Surrogate-model predictions

ML-estimated r2SCAN+rVV10 gives Pm-3m LaSn3(100) on I4/mcm BaTe2(112) (remark: this method failed a lab check: work of separation) a work of separation of 0.94 J/m².
ML-estimated r2SCAN+rVV10 predicts that P4_12_12 Ti5Si4(001) on P6_3/mmc TiSe(10-10) has a work of separation of 2.4 J/m².
ML-estimated r2SCAN+rVV10 predicts that P-6m2 WN(10-10) on P63/mmc WS2(0001) (remark: this method failed a lab check: work of separation) has a work of separation of 0.45 J/m².
ML-estimated r2SCAN+rVV10 gives P4/mmm CoPt(101) on Pm-3m MgAu(111) a work of separation of 2.67 J/m².
ML-estimated r2SCAN+rVV10 predicts that P6_3/mmc Nb2AlC(0001) on I-42m Cu2CdSiTe4(103) (remark: this method failed a lab check: work of separation) has a work of separation of 2.97 J/m².
ML-estimated r2SCAN+rVV10 predicts that P213 ZrOS(110) on R3m BaTiO3(11-20) has a work of separation of 1.49 J/m².
ML-estimated r2SCAN+rVV10 predicts that Pnma PtSi(011) on Cmcm Pd3S(001) has a work of separation of 2.79 J/m².
ML-estimated r2SCAN+rVV10 gives Im-3m Fe(110) on F-43m BAs(110) (remark: this method failed a lab check: work of separation) a work of separation of 2.98 J/m².
ML-estimated r2SCAN+rVV10 gives P-3m1 Nd2O3(0001) on R-3m Al4C3(0001) a work of separation of 0.96 J/m².
ML-estimated r2SCAN+rVV10 gives P6_3/mmc AuSn(10-11) on P6_3mc BeO(10-10) (remark: this method failed a lab check: work of separation) a work of separation of 0.55 J/m².
ML-estimated r2SCAN+rVV10 gives Fm-3m CaTe(100) on Fm-3m CaSe(100) a work of separation of 0.33 J/m².
ML-estimated r2SCAN+rVV10 gives P6_422 TaSi2(10-11) on C2/c NdNbO4(010) (remark: this method failed a lab check: work of separation) a work of separation of 1.14 J/m².
ML-estimated r2SCAN+rVV10 gives P4/mbm YB4(001) on P6_3/m Nb3Se4(10-10) a work of separation of 2.07 J/m².
ML-estimated r2SCAN+rVV10 predicts that Fm-3m LaS(100) on Pm-3m PrB6(111) has a work of separation of 1.2 J/m².
ML-estimated r2SCAN+rVV10 gives CuAu(101) on W2C(101) (ζ-Fe2N structure) (remark: this method has passed no lab check, and failed one on pairs that react) a work of separation of 3.16 J/m².
ML-estimated r2SCAN+rVV10 predicts that Fm-3m NbC(100) on Cmcm CrB(010) has a work of separation of 3.8 J/m².